Estimated by a model fitted to DFT

At the surrogate HSE06 level, a complex of In on the Si site and substitutional Zr on the Si sublattice in hafnon, HfSiO4 shows a charge-conserving binding energy for In_Si(-1) + Zr_Si(-1) → In_Si–Zr_Si(-2) of -0.26 eV.
According to surrogate HSE06, the Cu_i-K_i complex in monoclinic HfO2 has a defect-pair binding energy for Cu_i(-1) + K_i(+1) → Cu_i–K_i(0) of 0.62 eV.
At the ML-predicted HSE06 level, the Ag_Si-Al_Si complex in silicon (remark: shallow levels aren't counted) shows a location of ε(0/-1) above the valence band edge of 0.62 eV.
According to ML-HSE06, S on O's site next to a vacancy of In in InGaZnO4 (space group P2/m) (an ordered alloy) has a fixed-charge binding energy for S_O(0) + v_In(0) → S_O–v_In(0) of 3.71 eV.
At the estimated HSE06 level, a single Sn atom replacing Al with S on the N sublattice as its nearest neighbour in 2H-AlN shows a fixed-charge binding energy for S_N(0) + Sn_Al(-1) → S_N–Sn_Al(-1) of 1 eV.
At the ML-predicted HSE06 level, a single Sb atom replacing Al adjacent to substitutional Si on the Al site in theta-Al2O3 (space group C2/m) shows a binding energy (positive if they attract) (Sb_Al(0) + Si_Al(-1) → Sb_Al–Si_Al(-1)) of 1.3 eV.
At the surrogate HSE06 level, a single Nb atom replacing Zr with one K atom in place of a host Zr atom as its nearest neighbour in monoclinic ZrO2 shows a binding energy associated with K_Zr(-3) + Nb_Zr(0) → K_Zr–Nb_Zr(-3) of 0.22 eV.
According to ML-predicted HSE06, interstitial Fe next to interstitial O in Hf0.5Zr0.5O2 in hafnia's polar orthorhombic form, with Hf and Zr in alternate (001) planes (remark: shallow levels aren't counted) has a ε(+4/+3) referenced to the valence band edge of 0.98 eV.
According to ML-HSE06, interstitial Hf atoms [+1] in bulk 2H-WS2 has an energy barrier for diffusion (excluding formation) of 1.64 eV.
According to ML-estimated HSE06, the Ti_B-V_N pair in hexagonal BN has a pair binding energy at total charge -1 of 4.17 eV.
According to estimated HSE06, the nearest-neighbour pair of a single Al atom replacing Sn and substitutional Sc on the Sn site in rutile SnO2 (space group P42/mnm) has a binding energy (positive if they attract) (Al_Sn(-1) + Sc_Sn(-1) → Al_Sn–Sc_Sn(-2)) of -0.35 eV.
According to ML-predicted HSE06, the Nb-on-Ga substitution immediately neighbouring the Si-on-Ga substitution in β-Ga2O3 (space group C2/m) (remark: shallow levels aren't counted) has an energy of the +3/+2 transition above the valence band top of 2.57 eV.
At the estimated HSE06 level, the C_i-H_i pair in α-quartz GeO2 (space group P3121) shows a binding energy with pair and constituents neutral of 2.87 eV.
At the ML-predicted HSE06 level, a nearest-neighbor pair of a Be interstitial and Si in place of one Cu atom in cuprite Cu2O shows a binding energy associated with Si_Cu(+1) + Be_i(0) → Si_Cu–Be_i(+1) of 0.93 eV.
According to estimated r2SCAN, interstitially diffusing Sr in the +2 charge state in zinc-blende ZnTe has an energy barrier for diffusion (excluding formation) of 1.27 eV.
At the surrogate HSE06 level, a vacancy of O next to interstitial Li in α-quartz SiO2 shows a fixed-charge binding energy for v_O(0) + Li_i(+1) → v_O–Li_i(+1) of -0.11 eV.